Within ML-r2SCAN+rVV10, P-6m2 MoP(10-10) on P-31m BaSb2O6(11-20) (remark: this method failed a lab check) is found to have an ideal work of separation of 1.4 J/m2. C16H12N8S2 (space group P-1) was studied in ML-r2SCAN+rVV10, where its effective hole mass equals 6 m₀. LiPtGa2 (space group P21/c) was studied in ML-r2SCAN+rVV10, where its G-modulus equals 47 GPa. Within ML-r2SCAN+U+rVV10, VS2O8 (space group I41/amd) (remark: without LO-TO splitting) is found to have a highest Γ-point phonon frequency of 1331 cm^-1. Within ML-r2SCAN+rVV10, amorphous Y91La9 oxide (remark: a learned potential made the glass) is found to have a Young's modulus (Y) of 106 GPa. An isolated Ga solute atom in fcc metallic rhodium was studied in ML-r2SCAN, where its dissolution energy from the elemental solute equals -1.2 eV. SeOClF (space group Pca21) was studied in ML-HSE06, where its predicted band-gap energy equals 4.7 eV. Zn2AuF5 (space group C2/c) was studied in ML-r2SCAN, where its effective hole mass equals 2.7 m₀. Within an ML model of a dielectric-dependent hybrid with spin–orbit coupling, the La0.5Bi0.5Al0.25Sc0.75O3/K0.5Ag0.5SbO3 interface, pseudomorphic on La0.5Bi0.5GaO3(001) (remark: this method failed a lab check) is found to have a conduction-band offset (second layer minus the first layer) of -3.0 eV. The (310) facet of Co3CuGa4 (space group Im-3m) was studied in ML-r2SCAN, where its specific surface energy equals 1.5 J/m2. Within ML-r2SCAN, Mn3Mg on amorphous SiO2 (remark: a learned potential made the glass) is found to have an unrelaxed work of separation of 1.2 J/m2. An As-on-S substitution (As_S) in magnesium sulphide (MgS) (space group F-43m) was studied in ML-HSE06 (remark: further charges may be stable), where its acceptor ionization energy (0/1−) equals 2.2 eV. Within ML-r2SCAN+rVV10, Nb3O5F4 (space group C2/m) is found to have a predicted band-gap energy of 0.0 eV. MgAu2SnS4 (space group P-42m) was studied in ML-r2SCAN, where its effective hole mass equals 0.8 m₀. The (-111) facet of C8H8O5 (space group P-1) (from the bulk band edges) was studied in ML-HSE06, where its ionization potential equals 6.7 eV. Within ML-r2SCAN+U, Ba2FeWO6 (space group Immm) (remark: without LO-TO splitting) is found to have a highest Γ-point phonon frequency of 798 cm^-1.